Estimates for ideal, clean interfaces

Crystal & Method & Remark & Result \\
\hline
film of P$\bar{6}$m2 WN(10$\bar{1}$2) on I4mm BaSrTi$_2$O$_6$(110) [perovskite (100)] & estimated r2SCAN+rVV10 & this method failed a lab check: work of separation & work of interfacial separation 3.1 J/m² \\
film of I4/mmm MoSi$_2$(001) on P4$_2$/ncm AuI(001) & estimated r2SCAN+rVV10 & this method failed a lab check: work of separation & work of interfacial separation 0.7 J/m² \\
film of F$\bar{4}$3m CdTe(100) on P4/nmm BaHI(001) & estimated r2SCAN+rVV10 & - & work of interfacial separation 0.4 J/m² \\
film of Cmce Ga(111) on Pmc2$_1$ AlInN$_2$(010) [wurtzite (10-10)] & estimated r2SCAN+rVV10 & this method failed a lab check: work of separation & work of interfacial separation 2.1 J/m² \\
film of P6$_3$/mmc Hf(10$\bar{1}$0) on Fm$\bar{3}$m Au(100) & estimated r2SCAN+rVV10 & - & work of interfacial separation 4.1 J/m² \\
film of Pm$\bar{3}$m CoAl(110) on Fm$\bar{3}$m SnF$_3$(100) & estimated r2SCAN+rVV10 & this method failed a lab check: work of separation & work of interfacial separation 0.7 J/m² \\
film of P4/mcc NbTe$_4$(100) on Cmcm SrSn(001) & estimated r2SCAN+rVV10 & - & work of interfacial separation 1.1 J/m² \\
Ti(0001) on SiO2(0001) (quartz structure) & estimated r2SCAN+rVV10 & this method failed a lab check: a work of adhesion's change between two substrates & work of separation (WoS) 0.4 J/m² \\
Pm-3n Nb3Pt(111) on R-3m As(0001) & estimated r2SCAN+rVV10 & - & work of interfacial separation 3.3 J/m² \\
film of I4$_1$md TaAs(103) on I4/mmm In(110) & estimated r2SCAN+rVV10 & - & work of interfacial separation 1.3 J/m² \\
film of Im$\bar{3}$m Na(110) on I4$_1$/amd Mo$_2$N(001) & estimated r2SCAN+rVV10 & - & work of interfacial separation 1.2 J/m² \\
film of Cmmm Nb$_5$B$_6$(010) on I4/mmm WSi$_2$(101) & estimated r2SCAN+rVV10 & - & work of interfacial separation 4.2 J/m² \\
film of R$\bar{3}$m CuRhO$_2$(01$\bar{1}$2) on P4$_2$/mnm FeGa$_3$(001) & estimated r2SCAN+rVV10 & - & work of interfacial separation 2.1 J/m² \\
film of Pm$\bar{3}$m NiAl(110) on Pnma Nb$_2$C(100) & estimated r2SCAN+rVV10 & - & work of interfacial separation 3.1 J/m² \\
film of Fm$\bar{3}$m CdF$_2$(111) on Fm$\bar{3}$m Xe(111) & estimated r2SCAN+rVV10 & - & work of interfacial separation 0.2 J/m² \\
OsB$_2$(110) (ruthenium diboride structure) with an Os(0001) overlayer & estimated r2SCAN+rVV10 & this method has passed no lab check, and failed one on pairs that react & work of separation (WoS) 4.6 J/m² \\
film of I$\bar{4}$2d CaGeN$_2$(110) on I4$_1$/amd TiO$_2$(101) & estimated r2SCAN+rVV10 & - & work of interfacial separation 1.1 J/m² \\
P63/mmc AuSn(10-11) on Fd-3m LuIr2(110) & estimated r2SCAN+rVV10 & - & work of interfacial separation 3.1 J/m² \\
Fm-3m Co(111) on R-3 MgTiO3(0001) & estimated r2SCAN+rVV10 & this method failed a lab check: work of separation & work of interfacial separation 0.8 J/m² \\
film of I4/mmm TiGa$_3$(001) on Fm$\bar{3}$m VN(100) & estimated r2SCAN+rVV10 & - & work of interfacial separation 2.1 J/m² \\
film of R$\bar{3}$c AlF$_3$(01$\bar{1}$2) on Fm$\bar{3}$m MgO(100) & estimated r2SCAN+rVV10 & - & work of interfacial separation 0.4 J/m² \\
film of Fm$\bar{3}$m ThGe(100) on Fm$\bar{3}$m PbSe(110) & estimated r2SCAN+rVV10 & this method failed a lab check: work of separation & work of interfacial separation 1.1 J/m² \\
film of Fm$\bar{3}$m CdF$_2$(110) on Pmc2$_1$ InGaN$_2$(100) [wurtzite (11-20)] & estimated r2SCAN+rVV10 & - & work of interfacial separation 1.5 J/m² \\
film of P6$_3$/mmc Ti$_2$GaN(0001) on Fd$\bar{3}$m LaRh$_2$(111) & estimated r2SCAN+rVV10 & - & work of interfacial separation 3.2 J/m² \\
film of Cmcm ScGe(010) on Fd$\bar{3}$m Si(110) & estimated r2SCAN+rVV10 & this method failed a lab check: work of separation & work of interfacial separation 2 J/m² \\
P6322 Ni3N(10-11) on Pm-3m ScPt3(100) & estimated r2SCAN+rVV10 & - & work of interfacial separation 4.1 J/m² \\
film of P4/mmm TiAl(110) on P$\bar{3}$m1 Ta$_2$C(0001) & estimated r2SCAN+rVV10 & - & work of interfacial separation 4.4 J/m² \\
film of Fd$\bar{3}$m HfMo$_2$(110) on Fm$\bar{3}$m Ir$_2$P(110) & estimated r2SCAN+rVV10 & - & work of interfacial separation 5.3 J/m² \\
film of Im$\bar{3}$m Fe(100) on Cmcm FeAl$_6$(001) & estimated r2SCAN+rVV10 & - & work of interfacial separation 4.1 J/m² \\
film of F$\bar{4}$3m ScPdSb(110) on P$\bar{4}$m2 InGaP$_2$(100) [zincblende (110)] & estimated r2SCAN+rVV10 & - & work of interfacial separation 1.4 J/m² \\
film of R$\bar{3}$m PtCoO$_2$(0001) on I4/mmm Sr$_3$Ti$_2$O$_7$(001) & estimated r2SCAN+rVV10 & this method failed a lab check: work of separation & work of interfacial separation 1.7 J/m² \\
film of Pca2$_1$ ZrO$_2$(110) on P2/c ScNbO$_4$(010) & estimated r2SCAN+rVV10 & - & work of interfacial separation 1.9 J/m² \\